Machine-learning estimates, not calculations

ML-predicted r²SCAN+rVV10 run on pentatungsten trisilicide (101) (I4/mcm) grown on iron (110) (Im-3m) finished: work of separation W_sep = 4.8 J/m^2
ML-predicted r²SCAN+rVV10 run on Pna21 CdP2(010) on Fm-3m Rb2SnCl6(100) finished: work of separation W_sep = 0.37 J/m^2
ML-predicted r²SCAN+rVV10 run on yttrium dodecaboride (111) (Fm-3m) grown on Ti2AlC (0001) (P63/mmc) finished: work of separation W_sep = 8.38 J/m^2
ML-predicted r²SCAN+rVV10 run on Mo3Ge (100) (Pm-3n) grown on TiGa3 (001) (I4/mmm) finished: work of separation W_sep = 3.82 J/m^2